KTc2Cl3 [Cmcm]
functional: ML-r2SCAN+rVV10 shifted to the HSE06 gap
ideal solar cell efficiency for a 0.5 μm thick absorber with direct absorption only: 25.8 %

NaCaFe2(HAsO4)2(AsO4) [C2/c]
functional: ML-r2SCAN+U shifted to the HSE06 gap
ideal solar cell efficiency for a 0.5 μm thick absorber with direct absorption only: 0.5 %

Ac2RuO5 [I4/m]
functional: ML-r2SCAN shifted to the HSE06 gap
ideal solar cell efficiency for a 0.5 μm thick absorber with direct absorption only: 15.9 %

Cs4OTe [Cmcm]
functional: ML-r2SCAN+rVV10 shifted to the HSE06 gap
ideal solar cell efficiency for a 0.5 μm thick absorber with direct absorption only: 7.6 %

HfSbAsO6 [P-31c]
functional: ML-r2SCAN+U shifted to the HSE06 gap
ideal solar cell efficiency for a 0.5 μm thick absorber with direct absorption only: 1.5 %

NaYTe2 [R-3m]
functional: ML-r2SCAN shifted to the HSE06 gap
ideal solar cell efficiency for a 0.5 μm thick absorber with direct absorption only: 2.1 %

KNdSiSe4 [P21]
functional: ML-r2SCAN+rVV10 shifted to the HSE06 gap
ideal solar cell efficiency for a 0.5 μm thick absorber with direct absorption only: 2.6 %

Sc2Te2S [C2/c]
functional: ML-r2SCAN+rVV10 shifted to the HSE06 gap
ideal solar cell efficiency for a 0.5 μm thick absorber with direct absorption only: 13.4 %

LiPtRhO4 [P4122]
functional: ML-r2SCAN shifted to the HSE06 gap
ideal solar cell efficiency for a 0.5 μm thick absorber with direct absorption only: 2.5 %

Cs2ZrF6 [P-3m1]
functional: ML-r2SCAN shifted to the HSE06 gap
ideal solar cell efficiency for a 0.5 μm thick absorber with direct absorption only: 0.0 %

MgSnO2F2 [Pmma]
functional: ML-r2SCAN shifted to the HSE06 gap
ideal solar cell efficiency for a 0.5 μm thick absorber with direct absorption only: 0.0 %

Cs3Cd2F7 [I4/mmm]
functional: ML-r2SCAN+rVV10 shifted to the HSE06 gap
ideal solar cell efficiency for a 0.5 μm thick absorber with direct absorption only: 0.0 %

Ca4CBr4 [C2/m]
functional: ML-r2SCAN+rVV10 shifted to the HSE06 gap
ideal solar cell efficiency for a 0.5 μm thick absorber with direct absorption only: 15.1 %

C12H11BrN2O8 [C2/c]
functional: ML-r2SCAN+rVV10 shifted to the HSE06 gap
ideal solar cell efficiency for a 0.5 μm thick absorber with direct absorption only: 0.0 %

C10H8MgO11Zn [P2/c]
functional: ML-r2SCAN+rVV10 shifted to the HSE06 gap
ideal solar cell efficiency for a 0.5 μm thick absorber with direct absorption only: 0.2 %

Sr2TiHgPIO7 [Pnma]
functional: ML-r2SCAN+U shifted to the HSE06 gap
ideal solar cell efficiency for a 0.5 μm thick absorber with direct absorption only: 0.9 %